Estimates, from a fitted model

Columns: ML-estimated band gap [eV]; ML-estimated average volume per atom [Å^3]; ML-estimated formation enthalpy [eV/atom]; ML-estimated Knoop hardness [GPa]
Ge0.9Si2.1Eu3O10.5 (C2/m) | 3.45, 12.7, -3.20, 10
ordered Ba0.25Ca0.75Te | 3.33, 35, -1.91, 1.6
CsPrZnSe3 | 2.52, 31, -1.63, 1.7
ZnInSbTe | 0.99, 31, -0.34, 2.2
BaZnSe2 | 2.68, 27, -1.59, 1.9
Cs2PdC4O4N4 | 2.77, 18.6, -0.78, 2.2
Sr0.4Ba1.6ZnGe2O7 | 4.84, 15.8, -2.50, 5.5
YYbS3 | 2.02, 23, -2.30, 3.3
AgGa0.24In0.76Te2 | 1.05, 32, -0.30, 1.4
RbSi2AgF11 | 2.90, 14.6, -2.92, 3.3
Hf1.6Ta0.4N3.03O0.12 | 1.75, 11.5, -1.66, 19
Ag2ZnSiSe4 | 2.36, 24, -0.48, 2.1
Nd2BaWO6 | 1.24, 14.7, -3.15, 7.5
Li2ZnNi3SnS7 | 1.14, 17.5, -0.78, 2.9
Ce2.95Ga0.05Ag0.81SnS7 (P6_3) | 1.99, 23, -1.74, 3.7
Mn2Ge3O8 | 3.46, 11.0, -2.04, 8
TbO4 | 3.24, 12.9, -1.97, 3.9
ZrCd3S2Cl6 | 3.35, 25, -1.46, 1.0
AgCr0.9Fe0.1S2 | 0.99, 18.2, -0.64, 2.1
MgGa2SnSe6 | 2.19, 26, -0.81, 2.8
CaIn2Bi3S7I3 | 1.67, 28, -0.74, 1.2
GaNaSSe | 3.08, 24, -1.10, 1.7
Pb0.8Sn0.2Se0.65Te0.35 | 0.08, 30, -0.43, 0.48
Sb2Sn2O7 | 3.32, 13.8, -1.73, 6.7
Y2Sn2S2O5 (I4/mmm) | 2.82, 15.9, -2.53, 6.8
AuSe0.8S0.2Br | 1.63, 27, -0.14, 0.79
Br5.51I0.49K2Sn | 2.33, 34, -1.35, 0.63
BiTeSbO2 | 0.60, 20, -0.97, 1.8
BaPt0.4Pd0.6I4O12 | 1.83, 16.2, -0.78, 2.6
GeH5CI0.92N2Cl2.08 | 2.92, 16.5, -0.44, 1.1
Cs2Se | 3.26, 44, -1.32, 0.40
BaZnSeO | 3.33, 22, -2.03, 3.0